Surrogate-model predictions

ML-predicted HSE06 run on wurtzite GaN, Ge on Ga's site next to Se on N's site finished: charge-neutral pair binding energy = -0.7 eV
ML-estimated HSE06 run on ZnTe in F-43m, Nb_Zn-F_i pair finished: neutral-state association energy = 1.69 eV
surrogate HSE06 run on MgO in Fm-3m, 1NN complex of substitutional Ca on the Mg site with the P-on-Mg substitution finished: fixed-charge binding energy for Ca_Mg(0) + P_Mg(-2) + e⁻ → Ca_Mg–P_Mg(-3) = 0.58 eV
ML-predicted HSE06 run on zinc-blende ZnSe in F-43m, complex of Hf replacing a Zn atom and In on the Zn site finished: binding energy (positive if they attract) (Hf_Zn(0) + In_Zn(+1) → Hf_Zn–In_Zn(+1)) = 0.16 eV
surrogate HSE06 run on ferroelectric orthorhombic HfO2, nearest-neighbor pair of substitutional In on the Hf sublattice and a Be_Hf substitution finished: binding energy (positive if they attract) (between neutral defects) = 1.26 eV
ML-predicted r2SCAN run on SiC in P63mc, Mg migration by the interstitial mechanism, 4H, charge +2 finished: migration enthalpy = 2.43 eV
ML-predicted HSE06 run on rutile SnO2, complex of C substituting for O and a P atom occupying a Sn site finished: binding energy associated with C_O(+4) + P_Sn(+1) → C_O–P_Sn(+5) = 0.69 eV
ML-predicted HSE06 run on zircon-type HfSiO4, Si-on-Hf substitution as a nearest neighbour of a single Nb atom replacing Hf (remark: shallow levels aren't counted) finished: ε(-1/-2) − E_V = 5.24 eV
ML-HSE06 run on bixbyite Y2O3, Be on Y's site next to interstitial O (remark: shallow levels aren't counted) finished: -1/-3 charge-state transition energy above the VBM = 2.5 eV
ML-predicted HSE06 run on α-Al2O3, complex of Ba at an Al site and a Mo_Al substitution (remark: shallow levels aren't counted) finished: location of ε(+4/+3) above the valence band edge = 0.1 eV
ML-HSE06 run on crystalline InGaZnO4, with Ga and Zn ordered in rows, complex of B substituting for Zn and Y on the Zn site finished: binding energy with the Fermi level at the valence band's top = -0.03 eV
ML-estimated HSE06 run on wurtzite ZnO, interstitial F adjacent to N on the O sublattice finished: stabilization energy of the pair in N_O(0) + F_i(-1) → N_O–F_i(-1) = 0.32 eV